Estimated by a model fitted to DFT

Formula	Space group	Case	Method	Remark	Result
alpha-quartz silicon(IV) oxide	-	Mg-Sc pair (Mg_{Si}–Sc_{Si})	ML-estimated HSE06	-	complex binding energy (Mg_{Si}^{-2} + Sc_{Si}^{-1} -> (Mg_{Si}-Sc_{Si})^{-3}, positive = bound) -1.95 eV
ordered Hf0.5Zr0.5O2	Pc, monoclinic	Ti-Zn pair (Ti_{Hf}–Zn_{Zr}), an ordered alloy	surrogate HSE06	-	complex binding energy (n-type limit, EF = Ec, positive = bound) -0.57 eV
monoclinic ZrO2	P21/c	N on O's site next to interstitial O	estimated HSE06	shallow levels aren't counted	charge-state transition level (+3/+2) referenced to the VBM 1.77 eV
o-hafnium(IV) oxide	Pca21, orthorhombic	La-Li pair (La_{Hf}–Li_{Hf})	estimated HSE06	shallow levels aren't counted	charge-state transition level (+1/0) referenced to the VBM 0.57 eV